Predictions of a model fitted to DFT for real and hypothetical materials (not calculations):

1. CeNa8O6(0001) surface [R-3, No. 148]: ML-DFT-r2SCAN ionization potential 2.7 eV